# Estimates from a network trained on simulations for materials that may not exist (not first-principles results)

Compound & Space group & Functional & Estimated E_g [eV] \\
\hline
ordered Ba1.5Ca1.5NaBiO6 & No. 167 & ML-HSE06 & 3.31 \\